Surrogate-model predictions

{"compound": "aluminium nitride", "system": "Br–P complex (BrN–PN)", "method": "ML-estimated HSE06", "Eb (energy released on pairing) for (Br_N–P_N)⁰ from Br_N⁰ + P_N⁰ [eV]": 0.21}
{"compound": "molybdenite (moly disulfide)", "space_group": "P6₃/mmc, No. 194", "system": "Cl–Li complex (ClS–LiMo)", "method": "surrogate HSE06", "Eb (energy released on pairing) for neutral defects [eV]": 2.26}
{"compound": "zircon-type ZrSiO₄", "system": "Cu–Mg complex (CuZr–MgZr)", "method": "ML-predicted HSE06", "Eb (energy released on pairing) for (Cu_Zr–Mg_Zr)⁰ from Cu_Zr⁰ + Mg_Zr⁰ [eV]": 0.9}
{"compound": "bixbyite scandium sesquioxide", "system": "Pd hopping between interstitial positions, doubly positive", "method": "surrogate r2SCAN", "migration barrier [eV]": 1.84}